Estimates, from a fitted model

Columns: ML-estimated elastic constant C12 [GPa]; ML-estimated thermal conductivity κ [W/(m K)]
GaNaSe₂: 27 1.62
BaI0.75Cl0.25F: 23 1.25
In₀.₉₆As₀.₂₅Se₂ (P-3, No. 147): 20 0.70
Au₃Sn: 100 40.6
Gd₂S₇Ti₂: 50 0.93
GeO₈Sn₆ (P6₃mc, No. 186): 29 1.98
Cl₈Cs₃Hf₂N₂Rb₃: 14 0.55
Rh3O: 190 22.2
Al₃PSb₂: 46 16.9
BHO (P4/nmm): 10 5.4
PbMg₀.₁₁Nb₀.₈₉O₃: 71 1.26
V₀.₄Mo₀.₆: 150 103
Rb2Y3I11: 7.4 0.57
NiH2: 100 40.3
HfLa₁₂: 20 6.8
Mn3Al2(SiS4)3: 36 1.92